Source of all values: a machine-learned model estimating the named method's output, not calculations or measurements. Some random noise has been added.

For the relaxed film-substrate work of separation of the Cu(111)/zircon-type HfSiO4(101) interface with Cl at 0.44 monolayer coverage (remark: not checked against measurements), ML-estimated r2SCAN yields 0.34 J/m^2.
The table lists the ML-estimated HSE06 Eb for neutral defects (isolated defects minus complex) for Sn on Ge's site next to Zn on Ge's site in diamond-cubic Ge (Fd-3m) as 0.3 eV.
As for Sb on the Si sublattice located at the Si(001)/Ta0.7La0.3O2.2 boundary (remark: an idealized interface; a learned potential made the glass), the interface segregation energy (referenced to the dopant inside the semiconductor, negative if the best interface site attracts it) with ML-estimated r2SCAN comes out at about -0.33 eV.
Our ML-estimated HSE06 estimate of the complex binding energy (neutral pair from neutral constituents, energy cost of separating the pair) for Co on Ga's site next to interstitial Ta in zinc-blende GaAs (F-43m) is about 2.56 eV.
We report the ML-estimated HSE06 binding energy (positive if they attract) (between neutral defects) for As on Ge's site next to interstitial N in diamond-cubic Ge (Fd-3m) as about 1.3 eV.
[ML-estimated r2SCAN] The dopant segregation energy (positive if the dopant prefers the semiconductor interior to every interface site) for one Fe atom in an interstitial position at the buried interface of HfGe2 (C49)-covered Si(001) (remark: an idealized interface) is about -2.3 eV.
For the Hf_Si-Wᵢ complex in zinc-blende SiGe (an ordered alloy), the ML-estimated HSE06 pair binding energy (isolated defects minus complex) for neutral pair from neutral constituents is 1.16 eV.
The ML-estimated r2SCAN result for the energy of segregation (dopant at the optimal interface site minus dopant in the semiconductor) of Ge on the Si sublattice at the interface of Si(001) with an overlayer of NbCo2Ga (relaxed from COD 1524143) (remark: an idealized interface) is about -1.08 eV.
If ML-estimated HSE06 is used for the Au–Cu complex (Au_B–Cu_i) in h-boron nitride (#194), the resulting E_bind (positive = bound) for neutral defects is 5.5 eV.
With ML-estimated r²SCAN+rVV10, the relaxed film-substrate work of separation for Sn(100) on Ta-terminated aluminium diboride-type TaB2(0001) with 8.1e14 atoms/cm² of N where the two meet (remark: this method has passed no lab check, and failed one on pairs that react) is about 1.2 J/m^2.
For a complex of one vacancy and two As and one S on adjoining lattice sites in Ge (remark: all defects neutral), we find the ML-estimated HSE06 overall binding energy to be 5.3 eV.
Question: For Pd on Si's site next to interstitial Al in zinc-blende SiGe (F-43m, an ordered alloy), what is the binding energy of the complex (neutral pair from neutral constituents, energy released on pairing) in ML-estimated HSE06? Answer: 2.6 eV.
Here the film-substrate work of separation (including relaxation, with the impurity remaining on the surface where it is more stable) for the Rh(001)/fluorite-type CaF2(111) interface with Cl at an areal density of 8.9 nm^-2 (remark: this method failed a lab check: a work of adhesion's change between two substrates) is given by ML-estimated r²SCAN+rVV10 as 0.3 J/m^2.
The dopant segregation energy (positive if the dopant prefers the semiconductor interior to every interface site) for an interstitial Ru atom at the boundary between Ge(111) and a film of Al (remark: an idealized interface), according to ML-estimated r2SCAN, is about -3.7 eV.
Question: For a N-for-Si substitution complexed with a Be-for-Ge substitution in zinc-blende Si0.5Ge0.5 (No. 216, modeled as an ordered alloy), what is the binding energy Eb (neutral defects, positive if bound) in ML-estimated HSE06? Answer: 1.8 eV.
